ML-r2SCAN meta-GGA gives Sr$_2$H$_2$O (space group I4/mmm) an energy difference between the first and second conduction bands of 1.50 eV.